| compound | symmetry | theory | remark | estimated direct gap E_g^dir [eV] |
|---|---|---|---|---|
| Zn3AlPTe3 | R3m | ML-r²SCAN | - | 1.7 |
| CsTlY2S4 | P-6m2 | ML-HSE | - | 3.5 |
| In3GaSn3S6Br3Cl3 | P-1 | ML-r2SCAN+rVV10 | - | 2.2 |
| MgSb2Te4 | R-3m | ML-HSE | - | 0.9 |
| SrBi2ThO6 | R3 | ML-HSE | - | 4.1 |
| MgCdNiMnTi4O12 | P1 | ML-HSE | - | 3.2 |
| Cs2Mg3Br8 | C2/m | ML-r2SCAN+rVV10 | - | 4.7 |
| BaGeCuO6 | P312 | ML-r²SCAN | - | 0.5 |
| Li2MgNiAgSn2F14 | Pc | ML-r2SCAN+U | - | 0.8 |
| CaFe6V4O20 | P-1 | ML-r2SCAN+U | - | 2.4 |
| Zn2TiSnN4 | Pm | ML-r²SCAN | - | 1.5 |
| Gd2SiAt2 | P-3m1 | ML-r2SCAN+rVV10 | - | 0.4 |
| Tl3CrS3 | C2/m | ML-r2SCAN+rVV10 | - | 0.9 |
| Na4Be3Zn3Te8 | Pbcn | ML-HSE | - | 2.6 |
| CaPdO3 | P6_3mc | ML-r²SCAN | - | 2.0 |
| Na3In2ScO6 | C2/m | ML-HSE | - | 4.5 |
| Al3ZnInP4S | I-4 | ML-r²SCAN | - | 2.2 |
| ordered Rb0.5K0.5CaAs | P4mm | ML-HSE | - | 2.2 |
| Mg7Ga6P4S2N16 | I222 | ML-HSE | - | 4.1 |
| C8H9CuF8N4Sb | P4/nmm | ML-r2SCAN+rVV10 | - | 1.6 |
| RbCs2NpS4 | Cmce | ML-HSE | - | 1.7 |
| DyUO4 | I4_1/amd | ML-HSE | 4f levels left out | 2.3 |
| Ca2TiTaO6 | P2_1/m | ML-HSE | - | 1.7 |
| Cs2Li2USe4 | R32 | ML-HSE06+D3 | - | 2.6 |
| Li2NiTeO6 | Pnn2 | ML-HSE | - | 2.8 |
| Cs2Rb4SeS2 | P-3m1 | ML-HSE | - | 2.7 |
| CsRbMgZn3SnTe7 | Pm | ML-GGA-PBEsol | - | 0.4 |
| Li3O2 | P6_3/mmc | ML-HSE | - | 3.9 |
| ordered TlMg0.5Hg0.5F3 | Fm-3m | ML-HSE | - | 4.4 |
| RbTaS2 | P6_3/mmc | ML-HSE | - | 1.6 |
| RbInLa2Cl8 | P-43m | ML-r2SCAN+rVV10 | - | 3.5 |
| Ho3CuGeS7 | P6_3 | ML-HSE | 4f levels left out | 2.9 |